Properties predicted by machine learning for known or invented materials

ML-r2SCAN+rVV10 predicts that body-centered tetragonal In(110) on fcc Cu(111), lattice match 3 has a contact potential difference Φ(In) − Φ(Cu) of -0.85 eV.

ML-r2SCAN+rVV10 gives I41/amd Sn(101) on Fm-3m HfN(100) a contact potential difference Φ(Sn) − Φ(HfN) of 2.04 eV.

ML-r2SCAN+rVV10 gives Pmmn Cu3Al(001) on Fm-3m La(111) a contact potential difference Φ(Cu3Al) − Φ(La) of 1.45 eV.

ML-r2SCAN+rVV10 gives FeB-type ZrGe(110) on tetragonal TiGa3(112) a contact potential difference Φ(ZrGe) − Φ(TiGa3) of -0.38 eV.

ML-r2SCAN+rVV10 gives fluorite-type PtIn2(110) on delafossite PtCoO2(0001), lattice match 2 a contact potential difference Φ(PtIn2) − Φ(PtCoO2) of -0.78 eV.

ML-r2SCAN+rVV10 predicts that Fm-3m VH2(111) on P63/mmc Re(0001) has a contact potential difference Φ(VH2) − Φ(Re) of -0.51 eV.

ML-r2SCAN+rVV10 predicts that rutile IrO2(110) on hexagonal Mg(10-10) has a contact potential difference Φ(IrO2) − Φ(Mg) of 2.36 eV.

ML-r2SCAN+rVV10 gives bcc V(100) on CsCl-type NdHg(110), lattice match 3 a contact potential difference Φ(V) − Φ(NdHg) of 0.48 eV.

ML-r2SCAN+rVV10 gives CsCl-type SmRh(100) on α-Al(100) a contact potential difference Φ(SmRh) − Φ(Al) of -0.08 eV.

ML-r2SCAN+rVV10 predicts that Fm-3m LaMg3(100) on P63/mmc Pt2B(0001), fit 3 has a contact potential difference Φ(LaMg3) − Φ(Pt2B) of -2.24 eV.

ML-r2SCAN+rVV10 predicts that Fm-3m Ag(111) on Pm-3m ThRh3(111), fit 2 has a contact potential difference Φ(Ag) − Φ(ThRh3) of 0.56 eV.

ML-r2SCAN+rVV10 predicts that hexagonal MgB2(10-10) on cubic RuAl(111) has a contact potential difference Φ(MgB2) − Φ(RuAl) of 0.24 eV.